Rough figures, taken from calculations and perturbed at random

With approximate r2SCAN, we obtain for Zn migration by the interstitial mechanism in GaP [F-43m] (zinc-blende, charge 0) a 3D migration barrier of 1.54 eV. Calculations on interstitial W (W<sub>i</sub>) diffusion in fluorite-type calcium fluoride [Fm-3m] (2+ charge state) with approximate HSE06 (remark: 4 of the search's elastic bands or relaxations gave no result, which could hide a lower path; r2SCAN's barrier changed by -0.58 eV from the smaller supercell to the larger, so it may not be converged in the cell's size; The program warned of excitonic_instability at the lowest form or on the highest hop, so an electronic state may not be the lowest; At the highest saddle the closed shell isn't the lowest electronic state) yield a 3D migration barrier of 3.37 eV. With approximate r2SCAN, we obtain for interstitial Ni (Ni<sub>i</sub>) diffusion in α-quartz germanium dioxide [P3<sub>1</sub>21] (2+ charge state, unpaired electrons: 2) a migration barrier height along [0 0 1] of 1.02 eV. Calculations on vacancy-assisted diffusion of substitutional F on O sites in tetragonal zirconia [P4<sub>2</sub>/nmc] (3+ charge state) with approximate HSE06 (remark: The guest and the vacancy have formal charges of one sign, so they may repel, and be kept together only by the definition) yield a migration barrier within the (0 0 1) plane of 0.78 eV. With approximate r2SCAN, we obtain for interstitial vanadium diffusion in diamond-cubic carbon [Fd-3m] (1+ charge state) a 3D migration barrier of 3.06 eV. Calculations on Mo migration by the vacancy mechanism in Ag [Fm-3m] (fcc, on Ag's site, paired with a vacancy of Ag) with approximate r2SCAN yield a 3D migration barrier of 0.21 eV. Calculations on interstitial Mn (Mn<sub>i</sub>) diffusion in rutile tin dioxide [P4<sub>2</sub>/mnm] (2+ charge state, unpaired electrons: 5) with approximate HSE06 yield a migration barrier height along [0 0 1] of 0.36 eV. Calculations on interstitial Ru (Ru<sub>i</sub>) diffusion in wurtzite zinc oxide [P6<sub>3</sub>mc] (3+ charge state, unpaired electrons: 1) with approximate r2SCAN (remark: The search reached its limit of time before it had tried every likely hop, so a lower path is likelier than usual) yield a 3D migration barrier of 1.15 eV. Calculations on vacancy-assisted diffusion of substitutional N on O sites in bixbyite yttrium oxide [Ia-3] (1+ charge state) with approximate r2SCAN yield a 3D migration barrier of 1.26 eV. Calculations on vacancy-assisted diffusion of substitutional Zn on Ga sites in β-gallium oxide [C2/m] (4- charge state) with approximate HSE06 (remark: The guest and the vacancy have formal charges of one sign, so they may repel, and be kept together only by the definition) yield a migration barrier height along [0 0 1] of 2.2 eV. With approximate HSE06, we obtain for interstitial Cu (Cu<sub>i</sub>) diffusion in wurtzite beryllium oxide [P6<sub>3</sub>mc] (1+ charge state) a migration barrier within the (0 0 1) plane of 0.29 eV. With approximate r2SCAN, we obtain for vacancy-assisted diffusion of substitutional In on Mg sites in rock-salt magnesium oxide [Fm-3m] (1- charge state) a 3D migration barrier of 2.17 eV.